Approximate values from a learned model for real and hypothetical materials (not first-principles results):

Q: What does ML-DFT (r2SCAN) give for Cs2HfO3 (Cmcm)?
A: The electron effective mass mn* (density of states) is 0.66 mₑ.